Approximate values from a learned model for known or invented materials (not calculations).

When a trigonal Pb19Ti6RuO14I36(10-10) slab in P3, trigonal is calculated with ML-r2SCAN meta-GGA, the IP is 5.21 eV.
When tetragonal KTlBr2 in P4/mmm, tetragonal is calculated with ML-r2SCAN+rVV10, the electron effective mass m* is 0.34 m_0.
We ran an ML model of the study of a defect (r2SCAN+rVV10, against HSE06's band edges) on H_{i} in orthorhombic SrSCl in Immm, orthorhombic (remark: further charges may be stable) and found that its ΔHf of the defect at EF = E_VBM + Eg/2 in its most favorable growth limit is 1.52 eV.
We ran ML-r2SCAN and r2SCAN+rVV10 on NaSbP2S6 in P21/c and found that its low-frequency dielectric constant is 16.3.
When interstitial H in MgZrIrIn in F-43m is calculated with ML-r2SCAN with HSE06 band edges (remark: further charges may be stable), the (0/+) CTL above the VBM is 1.10 eV.
We ran ML-r2SCAN meta-GGA on an orthorhombic HoCrGa(130) slab in Cmcm, orthorhombic and found that its electron work function is 3.65 eV.
When Ca-doped Pt at 400 K is calculated with ML-r2SCAN meta-GGA, the free energy change per solute atom on segregation from the bulk to grain boundaries is -0.92 eV.
When β-(AlxGa1−x)2O3 (x = 0.625)/β-(AlxGa1−x)2O3 (x = 0.25) grown on β-Al0.5In0.25Ga1.25O3(010) is calculated with an ML model of a dielectric-dependent hybrid with spin–orbit coupling (remark: this method failed a lab check), the conduction band discontinuity ΔEc (positive if higher in β-Al0.5Ga1.5O3) is -0.80 eV.
We ran ML-r2SCAN+rVV10 on orthorhombic LaGaBi in Cmcm, orthorhombic and found that its E_f is -0.80 eV per atom.
We ran ML-r2SCAN meta-GGA on monoclinic C3A in C2/m, monoclinic and found that its modulus of rigidity (G) is 52 GPa.
We ran ML-r2SCAN+rVV10 on bilayer Ta2PtS6 (remark: this method failed a lab check) and found that its separation energy per unit area is 0.342 J m-2.
We ran ML-r2SCAN+rVV10 on monoclinic Cs2Li2NpS4 in C2/m, monoclinic and found that its electron effective mass m* is 8.4 m_0.
We ran ML-r2SCAN with HSE06 band edges on F_{O} in tetragonal aluminium tantalate in I4_1md, tetragonal (remark: further charges may be stable) and found that its (0/+) CTL above the VBM is 3.68 eV.
When a rhombohedral Cs2Rb2BeSb2(0001) slab in R-3m, rhombohedral is calculated with ML-r2SCAN+rVV10, the specific surface energy is 0.20 J m-2.
We ran ML-r2SCAN meta-GGA on orthorhombic TaRhPt4 in Fmmm, orthorhombic and found that its modulus of rigidity (G) is 107 GPa.
When Al0.8125Ga0.1875P/GaAs0.8125P0.1875 on In0.3125Ga0.6875P(001) is calculated with ML-HSE06 with spin–orbit coupling (remark: this method failed a lab check), the conduction band discontinuity ΔEc (positive if higher in GaAs0.8125P0.1875) is 0.43 eV.
We ran ML-r2SCAN+rVV10 on a film of FeNi3(111) on chromia(0001) (remark: this method failed a lab check) and found that its work of separation per unit area is 1.84 J m-2.
We ran ML-HSE06 with spin–orbit coupling on InxGa1−xAs (x = 0.125)/silicon grown on GaAs(001) (remark: this method failed a lab check) and found that its conduction band discontinuity ΔEc (positive if higher in Si) is -0.47 eV.
When the (100) surface of W4GeSi in P4/mcc is calculated with ML-r2SCAN meta-GGA, the specific surface energy is 2.22 J m-2.
We ran ML-HSE06 on a learned potential's paths on Li vacancy migration in monoclinic lithium metatantalate in C2/m, monoclinic (ion charge: 2, path: the easiest) and found that its E_mig is 0.71 eV.
We ran ML-r2SCAN+rVV10 on orthorhombic AgAl6Sb6I in Pmn2_1, orthorhombic and found that its predicted bandgap is 1.14 eV.
We ran ML-r2SCAN meta-GGA on orthorhombic Sr2CaN in Immm, orthorhombic and found that its mean linear CTE at 300 K is 15.5 ×10⁻⁶ K⁻¹.
When an orthorhombic ordered Hf0.5Ti0.5O2(010) slab in Cmmm, orthorhombic is calculated with ML-RPBE, the OOH adsorption energy (RPBE) is 4.39 eV.
We ran ML-r2SCAN meta-GGA on the a-SiO2/a-HfO2 heterostructure with a ternary oxide interlayer of 75 cation% Ce and 25 cation% Li (remark: a learned potential made the glass; this method failed a lab check; the HfO2 is largely crystalline) and found that its Vth shift is -0.605 V.